Approximate values from a learned model for known or invented materials (not simulated directly).

We ran ML-r2SCAN+rVV10 on HfSi2(111) (C49 structure) covered by CuZn(110) (remark: this method failed a lab check) and found that its ideal work of separation is 2.27 J m⁻².
We ran ML-r2SCAN+rVV10 on Nb-ended NbB2(0001) (aluminium diboride structure) covered by Mg(0001) (remark: this method failed a lab check) and found that its ideal work of separation is 2.87 J m⁻².
We ran ML-r2SCAN+rVV10 on AgMg(110) on BaF2(110) (fluorite structure) (remark: this method failed a lab check) and found that its ideal work of separation is 0.56 J m⁻².
We ran ML-r2SCAN+rVV10 on Pb(001) on Li2O(111) (antifluorite structure) (remark: this method failed a lab check) and found that its ideal work of separation is 0.33 J m⁻².
When MoN(0001) (δ-MoN structure) covered by Be(0001) is calculated with ML-r2SCAN+rVV10 (remark: this method failed a lab check), the ideal work of separation is 3.31 J m⁻².
We ran ML-r2SCAN+rVV10 on CaF2(111) (fluorite structure) covered by Zn(0001) (remark: this method failed a lab check) and found that its ideal work of separation is 0.33 J m⁻².
We ran ML-r2SCAN+rVV10 on TaSi2(11−21) (C40 structure) covered by Ir(111) (remark: this method failed a lab check) and found that its ideal work of separation is 4.99 J m⁻².
When HfSiO4(100) (zircon structure) covered by Sb(0001) is calculated with ML-r2SCAN+rVV10 (remark: this method failed a lab check), the ideal work of separation is 0.35 J m⁻².
When Ni2B(101) (CuAl2 structure) covered by W(110) is calculated with ML-r2SCAN+rVV10 (remark: this method failed a lab check), the ideal work of separation is 5.22 J m⁻².
When BaO-ended BaTiO3(001) (cubic perovskite structure) covered by Mo(110) is calculated with ML-r2SCAN+rVV10 (remark: this method failed a lab check), the ideal work of separation is 0.81 J m⁻².
We ran ML-r2SCAN+rVV10 on TaN-ended Ta2N(−12−11) (ε-Fe2N structure) covered by Ti(0001) (remark: this method failed a lab check) and found that its ideal work of separation is 4.68 J m⁻².
We ran ML-r2SCAN+rVV10 on LiNbO3(11−20) (lithium niobate structure) covered by La(001) (remark: this method failed a lab check) and found that its ideal work of separation is 2.19 J m⁻².
When Ca-ended CaTiO3(010) (orthorhombic perovskite structure) covered by K(110) is calculated with ML-r2SCAN+rVV10 (remark: this method failed a lab check), the ideal work of separation is 0.45 J m⁻².
When BeO(10−10) (wurtzite structure) covered by Zn(0001) is calculated with ML-r2SCAN+rVV10 (remark: this method failed a lab check), the ideal work of separation is 0.42 J m⁻².
When V-ended V2AlC(0001) (211 MAX structure) covered by Au(001) is calculated with ML-r2SCAN+rVV10 (remark: this method failed a lab check), the ideal work of separation is 4.33 J m⁻².
We ran ML-r2SCAN+rVV10 on CeO2(111) (fluorite structure) covered by Cr(110) (remark: this method failed a lab check) and found that its ideal work of separation is 2.57 J m⁻².
When BaO(001) (rock salt structure) covered by TiN(001) is calculated with ML-r2SCAN+rVV10 (remark: this method failed a lab check), the ideal work of separation is 0.73 J m⁻².
When Ta-ended Ta2B(001) (CuAl2 structure) covered by AgMg(110) is calculated with ML-r2SCAN+rVV10 (remark: this method failed a lab check), the ideal work of separation is 2.98 J m⁻².
When Mo2B(101) (CuAl2 structure) covered by Pd(001) is calculated with ML-r2SCAN+rVV10 (remark: this method failed a lab check), the ideal work of separation is 4.77 J m⁻².
When B-ended NbB2(0001) (aluminium diboride structure) covered by Pb(111) is calculated with ML-r2SCAN+rVV10 (remark: this method failed a lab check), the ideal work of separation is 1.58 J m⁻².
When ZrC(110) (rock salt structure) covered by Ni(001) is calculated with ML-r2SCAN+rVV10 (remark: this method failed a lab check), the ideal work of separation is 4.45 J m⁻².
When YVO4(100) (zircon structure) covered by Ir(111) is calculated with ML-r2SCAN+rVV10 (remark: this method failed a lab check), the ideal work of separation is 0.88 J m⁻².
We ran ML-r2SCAN+rVV10 on Ta-ended TaN(10−12) (tungsten carbide structure) covered by Fe(110) (remark: this method failed a lab check) and found that its ideal work of separation is 4.27 J m⁻².
We ran ML-r2SCAN+rVV10 on VB(111) (CrB structure) covered by Hf(0001) (remark: this method failed a lab check) and found that its ideal work of separation is 4.75 J m⁻².
When Ta2C(0001) (anti-CdI2 structure) covered by Co(0001) is calculated with ML-r2SCAN+rVV10 (remark: this method failed a lab check), the ideal work of separation is 5.37 J m⁻².
When TiSi2(111) (C49 structure) covered by Al(111) is calculated with ML-r2SCAN+rVV10 (remark: this method failed a lab check), the ideal work of separation is 1.87 J m⁻².
When LiGaO2(100) (β-NaFeO2 structure) covered by CuPd(110) is calculated with ML-r2SCAN+rVV10 (remark: this method failed a lab check), the ideal work of separation is 1.75 J m⁻².
We ran ML-r2SCAN+rVV10 on B-ended Ta2B(001) (CuAl2 structure) covered by Cr(110) (remark: this method failed a lab check) and found that its ideal work of separation is 4.84 J m⁻².
We ran ML-r2SCAN+rVV10 on BiOCl(001) (matlockite structure) covered by Ba(110) (remark: this method failed a lab check) and found that its ideal work of separation is 1.12 J m⁻².
When Mg(0001) on Hf-ended SrHfO3(010) (orthorhombic perovskite structure) is calculated with ML-r2SCAN+rVV10 (remark: this method failed a lab check), the ideal work of separation is 0.88 J m⁻².
When NaCl(110) (rock salt structure) covered by Ni(001) is calculated with ML-r2SCAN+rVV10 (remark: this method failed a lab check), the ideal work of separation is 0.74 J m⁻².
When Li3PO4(010) (lithiophosphate structure) covered by Ni(001) is calculated with ML-r2SCAN+rVV10 (remark: this method failed a lab check), the ideal work of separation is 0.80 J m⁻².